GaHg$_2$Si (I$\bar{4}$2d) by ML-r²SCAN+rVV10 → density 9.2 g/cm³
Tl$_2$O$_5$Os (Ama2) by ML-r²SCAN+rVV10 → density 8.43 g/cm³